Machine-learning estimates for possibly hypothetical materials:

At the ML-r2SCAN+U level, SrMgMn(PO4)2 (01-1) (P-1) shows an ionization potential of 6.12 eV.

According to ML-r2SCAN meta-GGA, Ca4DyO(BO3)3 (Cm) has an electronic dielectric constant of 2.99.

At the ML-r2SCAN meta-GGA level, YAsO4 (C2221) shows a bulk modulus B_0 of 119 GPa.

According to ML-r2SCAN meta-GGA, Ga2B5NO9 (P1) has a hole effective mass m_h* of 5.2 m₀.

At the ML-HSE06+SOC level, In0.3125Ga0.6875Sb/In0.1875Al0.8125Sb on In0.6875Ga0.3125Sb(001) (remark: this method failed a lab check) shows a valence-band edge of In0.3125Ga0.6875Sb above that of In0.1875Al0.8125Sb of 0.37 eV.

According to ML-r2SCAN+rVV10 with HSE06 band edges, F-43m AlSb(110) on C2/c GdNbO4(010) (remark: 4f levels left out) has a valence-band edge of AlSb above that of GdNbO4 of 4.13 eV.

At the ML-RPBE level, Ti18BC15 (11-2) (C2/m) shows a H adsorption energy (RPBE) of -0.99 eV.

At the ML-r2SCAN+rVV10 level, VIn3Se4 (P212121) shows a hole effective mass m_h* of 1.12 m₀.

According to ML-r2SCAN meta-GGA, CaGaGe3 (011) (P21/m) has a surface energy per unit area of 0.70 J/m^2.

According to ML-r2SCAN+rVV10, Cu(SeCAs)2 (101) (P-1) has a surface energy per unit area of 0.23 J/m^2.

According to ML-r2SCAN with HSE06 band edges, the Si vacancy in magnesium silicon nitride (MgSiN2) (Pmc21) (at the allowed chemical potentials that minimize its formation energy) (remark: further charges may be stable) has a defect formation energy with E_F halfway between the VBM and CBM of 7.41 eV.

According to ML-r2SCAN meta-GGA, Sc2Cu12Te7 (P-6) has an intraband plasma frequency of 1.14 eV.